# Output of a DFT surrogate (not simulated directly)

At the ML-r2SCAN level, amorphous Hf18.6La14.3Si2.9O64.3 (remark: a learned potential made the glass) shows a low-frequency dielectric constant of 20.3.